Machine-learning estimates for real and hypothetical materials.

When AlMgCuBaSe4 [I-4, no. 82] is calculated with ML-r2SCAN+rVV10, the elastic shear modulus is 20.0 GPa. When HfGaAuO5 [P-1, no. 2] is calculated with ML-r2SCAN, the formation energy is -2.08 eV/atom. When dilithium selenide [I4/mmm, no. 139] is calculated with ML-r2SCAN+rVV10, the direction-averaged coefficient of linear thermal expansion (CLTE) at 300 K is 27.7 ×10⁻⁶ K⁻¹. We ran ML-HSE06+SOC on the interface of Ge0.875Si0.125 with Mg0.875Cd0.125S, coherently strained to (001)-oriented Si0.75Ge0.25 (remark: this method failed a lab check) and found that its hole barrier from Si0.125Ge0.875 into Cd0.125Mg0.875S is 2.54 eV. When a missing gallium atom in ordered Ga0.875In0.125Sb [F-43m, no. 216] is calculated with ML-HSE06 (remark: further charges may be stable), the (0/1−) CTL above the VBM is 0.01 eV. We ran ML-r2SCAN on amorphous Sb69B31 oxynitride with 7% N (remark: a learned potential made the glass) and found that its total dielectric constant (electronic + ionic) is 16.9. We ran ML-r2SCAN on Ni2Cr2Sc4Si6CSe2 (001) [I4/mmm, no. 139] and found that its vacuum work function is 5.03 eV. When a zinc interstitial in OsAs4 [P21/c, no. 14] is calculated with an ML model of the study of a defect (r2SCAN+rVV10, against HSE06's band edges) (remark: further charges may be stable), the mid-gap defect formation energy in the most favourable chemical-potential limit is 2.32 eV. We ran ML-r2SCAN+rVV10 on hexagonal Sc5Ge3(10-10) covered by trigonal PdTe2(0001) (remark: this method failed a lab check) and found that its work of separation is 2.28 J m⁻². When ThAl2SrO6 (101) [P4/mmm, no. 123] (from the bulk band edges) is calculated with ML-HSE06, the E_vac − E_VBM is 6.66 eV. When Ga8Np2Sr8SO21 [Cm, no. 8] is calculated with ML-r2SCAN, the ε_∞ is 4.22. We ran ML-r2SCAN on Sc4GeB2C2 [P-6m2] and found that its intraband plasma energy at the r2SCAN level is 4.08 eV. When the (711) surface of TaTi4NbAuC4Cl3 [C2/m] is calculated with ML-PBEsol, the surface energy γ is 0.50 J m⁻². When WNbSr2O6 [Fm-3m, no. 225] is calculated with ML-r2SCAN+U and HSE06, the ε_∞ is 7.13. When the interface of In0.125Al0.6875Ga0.1875N with Ga0.875In0.125N, coherently strained to (0001)-oriented AlN is calculated with ML-HSE06+SOC (remark: this method failed a lab check), the hole barrier from In0.125Al0.6875Ga0.1875N into In0.125Ga0.875N is -0.56 eV. We ran ML-r2SCAN on Ga2Pd4Pt3 [P-3m1, no. 164] and found that its bulk modulus B_0 is 200 GPa.